Estimated by a model fitted to DFT

A Sn–As defect pair (Sn_Hf–As_O) in ferroelectric orthorhombic HfO2 was studied in surrogate HSE06 hybrid DFT (remark: shallow levels aren't counted), where its transition level below conduction band (+5/+3) equals 4.46 eV. A N–Ca defect pair (N_i–Ca_Zr) in baddeleyite (ZrO2) was studied in surrogate HSE06 hybrid DFT (remark: shallow levels aren't counted), where its transition level below conduction band (+3/+1) equals 4.47 eV.